Output of a DFT surrogate for real and hypothetical materials (not simulated directly):

Hf3SbAs2 (P63/mmc) by ML-r²SCAN+rVV10 => plasma frequency 3.4 eV
MnRuIrSn (F-43m) by ML-r2SCAN => plasma frequency 3.9 eV